amorphous W82Ba10Y8 oxide was studied in ML-r2SCAN+rVV10 (remark: a learned potential made the glass), where its material density equals 5.5 g cm⁻³. Within ML-r2SCAN, trigonal Cu2ScSn2Zr [P3m1] is found to have an E_f of -0.5 eV atom⁻¹. Within ML-r2SCAN+rVV10, a neutral Cu-site vacancy (V_Cu) in monoclinic Cd2CuInS4 [Cm] (Cu-rich growth conditions) is found to have an E_f of 0.5 eV. Within ML-r2SCAN with HSE06's shift, Hf-Ta-Al-O glass (cation ratio Hf:Ta:Al = 54:27:19) (remark: a learned potential made the glass; this method failed a lab check) is found to have an estimated Tauc gap energy E_T of 5.0 eV. Within ML-HSE06 with spin–orbit coupling, the junction between Si0.0625Ge0.9375 and In0.125Al0.3125Ga0.5625P0.875Sb0.125 (substrate: Si0.78125Ge0.21875(001)) (remark: this method failed a lab check) is found to have a conduction band offset (In0.125Al0.3125Ga0.5625P0.875Sb0.125 relative to Si0.0625Ge0.9375) of 0.0 eV. a trigonal Al15C8Mo(11-20) slab [P3m1] was studied in ML-r2SCAN, where its surface energy equals 1.6 J m-2. Within ML-r2SCAN+rVV10, rhombohedral CrHfO7Ti [R-3m] is found to have an electron band mass of 1.9 m0. Within ML-r2SCAN, a hexagonal Sn6TmV6(11-20) slab [P6/mmm] is found to have a surface energy of 1.5 J m-2. Mn2C(RuC4) [Pnma] was studied in ML-r2SCAN+U (remark: without LO-TO splitting), where its highest phonon wavenumber at q = 0 (without LO–TO splitting) equals 1409 cm^-1. monoclinic CdGaN3Zn2 [Cm] was studied in ML-r2SCAN, where its shear elastic modulus equals 64 GPa. Within ML-r2SCAN, Si29La9.7O38.6N22.7 glass (remark: a learned potential made the glass) is found to have a formation energy per atom (ΔE_f) of -2.4 eV atom⁻¹. Within ML-r2SCAN+rVV10, monoclinic Br8Ga2Mg [C2/m] is found to have a m_h* of 3.2 m0. Si/Al-doped La2O3 glass (12 cation % Si and 7 cation % Al) was studied in ML-r2SCAN+rVV10 (remark: a learned potential made the glass), where its material density equals 5.8 g cm⁻³. C8H6F3ClO6S [P-1] was studied in ML-r2SCAN+rVV10, where its electron band mass equals 8 m0. CuZn(110)/LaGaO3(010) was studied in ML-r2SCAN+rVV10 with HSE06 band edges, where its n-type SBH equals 2.7 eV. CaBe11GePN11 [P-1] was studied in ML-r2SCAN, where its electron band mass equals 0.7 m0.